Surrogate-model predictions

Pmmn RuB2(100) on P6/mmm NbAu2(10-11) by surrogate r²SCAN+rVV10 -> interfacial work of separation 3.5 J/m^2
Pd₁₃Te₃ (111)/TbMg (111) stack by surrogate r²SCAN+rVV10 -> interfacial work of separation 3.9 J/m^2
CaF₂ (111)/RbLuS₂ (0001) stack by surrogate r²SCAN+rVV10 -> interfacial work of separation 0.2 J/m^2
NiB (111)/Fe (110) stack by surrogate r²SCAN+rVV10 -> interfacial work of separation 4.7 J/m^2